## triclinic Be₂BrH₉O₁₁Se₁₂ (P-1)
ML-r²SCAN+rVV10 results
me*: 3 m_e

## rhombohedral CrF₆Yb (R-3)
ML-r²SCAN+U results
me*: 31 m_e

## tetragonal Ag₂F₈PbRa (I4/mmm)
ML-r2SCAN meta-GGA results
me*: 0.8 m_e

## monoclinic Cl₂F₂Na₂Zn (C2/m)
ML-r2SCAN meta-GGA results
me*: 0.5 m_e

## triclinic C₂₀H₁₀F₈O₄ (P-1)
ML-r²SCAN+rVV10 results
me*: 6 m_e

## orthorhombic AlCuK₂P₂ (Ibam)
ML-r2SCAN meta-GGA results
me*: 0.5 m_e

## monoclinic O₄SnSr₃ (Cm)
ML-r2SCAN meta-GGA results
me*: 0.7 m_e

## orthorhombic F₅Li₂Lu (Pnma)
ML-r2SCAN meta-GGA results
me*: 0.6 m_e

## monoclinic cesium lanthanum double tungstate (C2/c)
ML-r2SCAN meta-GGA results
me*: 4 m_e

## rhombohedral AsN₆SbSi₄Zn₄ (R3m)
ML-r2SCAN meta-GGA results
me*: 0.3 m_e

## β-lithium vanadyl phosphate
ML-r²SCAN+U results
me*: 4 m_e

## triclinic Cl₆K₂SnZn (P1)
ML-r²SCAN+rVV10 results
me*: 1.2 m_e

## monoclinic C₁₃H₉Cu₂F₃O₄ (Pc)
ML-r²SCAN+rVV10 results
me*: 6 m_e

## tetragonal CaF₄Sn (P4/nmm)
ML-r2SCAN meta-GGA results
me*: 0.6 m_e

## hexagonal As₇K₈Mg₇O₄₀Sb₅ (P6₃)
ML-r2SCAN meta-GGA results
me*: 0.5 m_e

## monoclinic Cl₆GeTlY (P2₁)
ML-r²SCAN+rVV10 results
me*: 1.9 m_e

## trigonal Cr₂NiO₁₀Zn₂ (P312)
ML-r2SCAN meta-GGA results
me*: 4 m_e

## triclinic BrH₁₁N₃O₃ReSi₁₀ (P-1)
ML-r²SCAN+rVV10 results
me*: 5 m_e

## monoclinic F₃₅MoNa₆Nb₅O (Pc)
ML-r2SCAN meta-GGA results
me*: 48 m_e

## orthorhombic Al₃GaIn₄Te₁₂ (Pnma)
ML-r²SCAN+rVV10 results
me*: 0.5 m_e

## NiCoO(GaO3) (Pc)
ML-r²SCAN+U results
me*: 2.2 m_e

## tetragonal Ge₂O₁₂SSeZr₂ (I4/mmm)
ML-r2SCAN meta-GGA results
me*: 1.6 m_e

## rhombohedral F₁₂Fr₂LiRh₃ (R-3)
ML-r2SCAN meta-GGA results
me*: 10 m_e

## monoclinic Bi₂O₁₂W₃ (C2/c)
ML-r2SCAN meta-GGA results
me*: 2.4 m_e

## monoclinic H₁₅C₁₅N₂O₂ (C2/c)
ML-r²SCAN+rVV10 results
me*: 7 m_e

## Ge14H20N6O8S2Ca (P-1)
ML-r²SCAN+rVV10 results
me*: 1.0 m_e

## tetragonal Ca₂O₅Sr₃ (P4/nmm)
ML-r2SCAN meta-GGA results
me*: 0.6 m_e

## triclinic CsMo₂O₈Pd (P-1)
ML-r2SCAN meta-GGA results
me*: 5 m_e

## triclinic C₂₀H₃₆Cl₂ZnN₁₂O₈ (P-1)
ML-r²SCAN+rVV10 results
me*: 12 m_e

## CaNH (R3)
ML-r2SCAN meta-GGA results
me*: 0.6 m_e

## triclinic Bi₂K₈Np₇P₂S₂₂ (P-1)
ML-r2SCAN meta-GGA results
me*: 13 m_e

## monoclinic IrRb₃Rh₂Se₆ (C2/m)
ML-r2SCAN meta-GGA results
me*: 0.5 m_e